# Neural-network predictions

I-42d ZnGeP2(100) on R-3c Al2O3(0001) | ML-r²SCAN+rVV10 (remark: this method failed a lab check) | work per unit area to separate the interface into two free surfaces 0.74 J m⁻²
Mg2Cu on InP(001) | ML-r²SCAN | interfacial energy per unit area (γ_int) 0.06 J m⁻²
CuCd2BSe4 [I-42m] | ML-r²SCAN+rVV10 (remark: without LO-TO splitting) | highest-frequency Γ mode without LO–TO splitting 531 cm^-1
glassy Ta0.65Sr0.3Hf0.05O2.025 | ML-r²SCAN+rVV10 (remark: a learned potential made the glass) | E 77 GPa
Mn10CrPd7Se7O48 [P-31c] | ML-HSE | ion-clamped dielectric constant 5.57
1L-arsenene on a VTe2 electrode | ML-r²SCAN+rVV10 | ideal work of separation (unrelaxed) 0.26 J m⁻²
Im-3m V(110) on I-43d Th3P4(100) | ML-r²SCAN+rVV10 (remark: this method failed a lab check) | work per unit area to separate the interface into two free surfaces 3.01 J m⁻²
TiAl(101) in contact with diamond-structured C(110) | ML-r²SCAN+rVV10 (remark: this method failed a lab check) | reversible work per unit area to separate the interface into two free surfaces 5.09 J m⁻²
Lu3AlO6 [Cmc2_1, No. 36], F-for-O substitution | ML-r²SCAN with HSE06 band edges (remark: further charges may be stable) | (0/-) level relative to the valence band maximum 5.51 eV
Ba2GdCu5S6 [C2/m, No. 12], Ba-on-Cu antisite defect | ML-HSE (remark: further charges may be stable) | (+/0) level relative to the valence band maximum 1.89 eV
amorphous Ge44Te44Sb12 | ML-r²SCAN+rVV10 (remark: a learned potential made the glass) | E 30.4 GPa
ZnHfBr(SeBr3)2 [P2_1/c, No. 14] | ML-HSE | ion-clamped dielectric constant 4.12
MnTiO3(0001)/AlF3(0001) | ML-r²SCAN+rVV10 (remark: this method failed a lab check) | work per unit area to separate the interface into two free surfaces 1.00 J m⁻²
Nb3W/HfSiO4 | ML-r²SCAN (remark: a learned potential made the glass; this method failed a lab check) | eWF 4.09 eV
amorphous Ga10Se71In19 | ML-r²SCAN+rVV10 (remark: a learned potential made the glass) | formation energy per atom (E_form) -0.36 eV per atom
RbBa2(N3)5 [P2/c] | ML-r²SCAN | average electron effective mass 2.04 m_e
SrMgPt4 [F-43m] | ML-r²SCAN | Drude plasma frequency 4.64 eV
Cr11Os4 [P2/m, No. 10] | ML-r²SCAN | formation energy from the elements 0.09 eV per atom
BaCaMgSbP [Cmc2_1, No. 36], (130)-oriented surface, from the bulk band edges | ML-HSE | IP 3.42 eV
Zn2Ni3SbO8 [Fm-3, No. 202] | ML-r²SCAN+U | formation energy from the elements -1.46 eV per atom
Mg3Se2Te [I-4m2], (116) surface | ML-r²SCAN+rVV10 | IP 6.04 eV
AuScTe2 [P2_1/c, No. 14] | ML-r²SCAN+rVV10 (remark: without LO-TO splitting) | highest-frequency Γ mode without LO–TO splitting 235 cm^-1
lithium hafnate [Cmmm, No. 65], Hf self-interstitial | ML-DD-RSH-CAM (remark: further charges may be stable) | (+/0) level relative to the valence band maximum 6.46 eV
Al8CrMo3O24 [P-3m1, No. 164] | ML-r²SCAN | formation energy from the elements -2.67 eV per atom